Learned estimates of DFT results for materials that may not exist

Q: What does ML-HSE give for orthorhombic AsSb₃S₆ [Pmc2₁, no. 26]?
A: The estimated band gap Eg is 1.41 eV.

Task: estimate the ML-HSE06 with spin-orbit coupling result for triclinic Cs₃Sr₂YbSnSb₂ [P-1, no. 2].
Answer: estimated band gap Eg 0.94 eV

Task: estimate the ML-HSE result for Sr3Sm3Mn3V6O20 [I4mm] (remark: 4f levels left out).
Answer: estimated band gap Eg 1.53 eV

Q: What does ML-HSE give for orthorhombic Cs₂Ba₆GePb₃Au [Imm2, no. 44]?
A: The estimated band gap Eg is 0.05 eV.

Q: What does ML-DD-r2SCANH with spin-orbit coupling give for monoclinic Mg₃AlGa₂Ag₃Se₉ [C2, no. 5]?
A: The estimated band gap Eg is 2.70 eV.

Q: What does ML-HSE give for tetragonal LiWTe₂ [I-4, no. 82]?
A: The estimated band gap Eg is 1.04 eV.

Task: estimate the ML-DD-r2SCANH with spin-orbit coupling result for trigonal AgScTe₂ [P3m1, no. 156].
Answer: estimated band gap Eg 1.20 eV

Q: What does ML-HSE give for orthorhombic AgH₂₄C₂₁N₅O₁₂ [P2₁2₁2, no. 18]?
A: The estimated band gap Eg is 3.19 eV.

Task: estimate the ML-HSE result for K3Tl9C6SN2O5 [P-1].
Answer: estimated band gap Eg 1.83 eV

Q: What does ML-DD-RSH-CAM with spin-orbit coupling give for monoclinic Na₁₅Mo₃W₂Br₂Cl₃O₂₀ [C2, no. 5]?
A: The estimated band gap Eg is 6.57 eV.

Q: What does ML-HSE give for orthorhombic K₂LiP [Cmcm, no. 63]?
A: The estimated band gap Eg is 1.63 eV.

Task: estimate the ML-HSE result for trigonal Ba₃CeU₂O₉ [P3m1, no. 156].
Answer: estimated band gap Eg 1.96 eV

Q: What does ML-GW (G₀W₀@r2SCAN) give for triclinic ClGe₁₆F₃₁ [P1, no. 1]?
A: The estimated band gap Eg is 6.43 eV.

Q: What does ML-HSE give for tetragonal Al₃GaFe₄Ge₄ [P4/nmm, no. 129]?
A: The estimated band gap Eg is 0.00 eV.

Q: What does ML-HSE give for triclinic SrCaThPo₄ [P-1, no. 2]?
A: The estimated band gap Eg is 1.61 eV.

Q: What does ML-HSE give for orthorhombic Ba₉Sr₃Mo₃WN₁₆ [Cmc2₁, no. 36]?
A: The estimated band gap Eg is 2.71 eV.

Task: estimate the ML-HSE result for trigonal Na₂FeBrF₃ [P31c, no. 159].
Answer: estimated band gap Eg 3.64 eV

Task: estimate the ML-HSE result for orthorhombic Ca₂PdCu₂ [Immm, no. 71].
Answer: estimated band gap Eg 0.00 eV

Q: What does ML-HSE give for orthorhombic Cs₃FeSe₂Bi₂ [Pmm2, no. 25]?
A: The estimated band gap Eg is 0.55 eV.

Q: What does ML-HSE give for RbMgF3 [Pm-3m]?
A: The estimated band gap Eg is 9.54 eV.

Task: estimate the ML-HSE result for LiAlBN5 [P2].
Answer: estimated band gap Eg 3.31 eV

Q: What does ML-DD-r2SCANH with spin-orbit coupling give for orthorhombic Ca₃MnNb₂O₉ [Pmm2, no. 25]?
A: The estimated band gap Eg is 3.20 eV.

Task: estimate the ML-HSE result for Bi4Ge3O12 [Pnma].
Answer: estimated band gap Eg 4.57 eV

Task: estimate the ML-HSE result for orthorhombic Ta₆Be₁₁SnS₂₉ [Ibca, no. 73].
Answer: estimated band gap Eg 1.05 eV